These calculated values have been blurred a little, so none is exact

crystal, symmetry, system, functional, remark, result
rutile (TiO2), -, Al-on-Ti substitution in the first coordination shell of the Ga-on-Ti substitution, approximate HSE06, sensitive to the host's soft mode, ε(0/-2) referenced to the valence band edge 0.03 eV
m-ZrO2, -, Mg replacing a Zr atom, approximate HSE06, the host may rearrange around Mg_Zr(+1), position of the +1/0 level above the VBM 0.85 eV
rock-salt MgO, -, one Ga atom in place of a host Mg atom next to a single Mg vacancy, approximate HSE06, -, thermodynamic charge transition level (+2/+1) from the valence band 0.57 eV
4H-SiC, P63mc, Ga at a Si site, approximate HSE06, -, transition level for 0/-1 relative to the VBM 0.53 eV
monoclinic Ga2O3, -, Al occupying one Ga site directly beside a single C atom replacing O, approximate HSE06, Al_Ga–C_O(+2) has rearranged away from the named sites; the host may rearrange around Al_Ga–C_O(+2), ε(+2/0) − E_V 2.88 eV
c-BN, -, S on N's site next to a vacancy of N, approximate HSE06, S_N–v_N(0) can rearrange into a lower defect; S_N–v_N(-2) can rearrange into a lower defect; S_N–v_N(-2) has rearranged away from the named sites; S_N–v_N can rearrange into a lower defect, thermodynamic charge transition level (0/-2) from the valence band 5.25 eV
quartz (SiO2), P3221, nearest-neighbour pair of the V_O defect and P on the Si sublattice, approximate HSE06, -, transition level for +1/0 relative to the VBM 5.39 eV
α-Al2O3, -, Cl occupying one O site adjacent to C on the Al sublattice, approximate HSE06, a lower state of C_Al–Cl_O(+3) may be missing; C_Al–Cl_O can rearrange into a lower defect, transition level for +3/+2 relative to the VBM 0.75 eV